Estimates, from a fitted model

For each compound: ML-estimated band gap E_g [eV]; ML-estimated static dielectric constant; ML-estimated highest phonon frequency [cm⁻¹]
Cs2CoP2O7, 4.16 6.4 1147
potassium zirconium gallium sulfide (K2ZrGa2S6), 2.57 13.2 437
Ge1 Pt1 S1 (No. 29), 1.15 22.3 382
Cu6 La3 O14 Sr3, 1.63 19.4 592
iron copper oxide (Fe1.6Cu0.4O3), 1.52 19.0 678
Ba3Ti2Ag6Ge3O16, 2.70 17.3 818
magnesium molybdenum fluoride (MgMoF6) (No. 148), 2.50 5.4 639
vanadium silver sulfide (VAg3S4), 1.28 6.8 455
copper indium gallium selenide (CuIn0.61Ga0.39Se2), 1.22 11.5 241
ZnSi0.7Ge0.3P2 (No. 122), 2.01 11.5 485
Al0.64In0.13Ga0.23N0.95B0.05 (No. 186), 4.01 10.8 873
Ba3 P4 Pr2 S16, 3.37 10.6 578
strontium iron titanium oxide (Sr3Fe2Ti3O12), 2.13 41.4 781
Ce15B7.8Br0.2N25, 3.44 19.8 1302
thulium copper silver selenide (TmCu2.82Ag0.18Se3), 0.98 15.6 224
mercury cadmium selenide (Hg0.07Cd0.93Se), 1.44 10.4 197
Y3CoGaSe0.35S6.65, 1.60 13.9 415
Mg0.79Fe0.21O, 3.40 11.3 510
cesium tantalum copper selenide (Cs3Ta2CuSe12), 1.34 8.8 307
Bi3 O7 P1, 3.29 35.5 1072
F4 Ir1, 1.27 4.78 681
Cs3Bi1.24Sb0.76Br9, 2.41 13.0 205
RuS1.911Se0.039, 1.37 16.9 454
Ag5 K1 Te3, 0.60 16.2 169
Na2Mg2TcS3O14, 2.61 6.6 1233
Ca3 Sb2 Se8 Sn1, 1.03 33.5 246
GaSb0.44As0.56, 0.78 14.7 260
Ca1 P2 S6, 3.15 8.8 607
NaSnPSe4, 1.92 18.8 417
Ag6 Cd3 Rb2 S3 Te4, 1.37 12.0 271
yttrium cerium iron arsenide (Y0.05Ce0.95Fe4As12), 0.04 40.0 338
Dy1 Mo1 O6 Sr2, 1.01 21.4 781